The numbers that follow are not calculations or measurements: all are machine-learned estimates of what the specified method would give. Some random noise has been added.

The estimated r2SCAN value of the interfacial work of separation for the Ru(0001)/delafossite-type PdCoO2(01-12) stack with N impurities at 1.3e15 cm⁻² between the layers (remark: not checked against measurements) is 0.95 J/m2.
With the estimated HSE06 functional, the defect-pair binding energy (all species neutral, positive for attraction) for the nearest-neighbour configuration of one Nb atom in place of a host Si atom and Se occupying one Ge site in SiGe, ordered as zinc blende (the real alloy is random) works out to about 1.8 eV.
For Cu(111) on Al-ended 211 MAX-type Nb2AlC(0001) with O at 10.7 atoms per nm² trapped beneath the film (remark: this method has passed no lab check, and failed one on pairs that react), estimated r2SCAN+rVV10 gives the relaxed separation work (lower of the values for leaving the impurity on the film or on the substrate) as 1.06 J/m2.
With estimated r2SCAN+rVV10, the work of separation (relaxed separated slabs minus the joined interface, per unit area, with the impurity on its preferred side) for In(101) bonded to B-ended aluminium diboride-type TaB2(0001) with 8.1e14 atoms/cm² of H in between (remark: this method has passed no lab check, and failed one on pairs that react) is 0.7 J/m2.
Modelling Mo at an interstitial site held at a vacancy with one Si on neighbouring lattice sites in Ge with estimated HSE06, one finds that the interstitial detachment energy (cost of moving the added interstitial far from the cluster, all species neutral) is 3.8 eV.
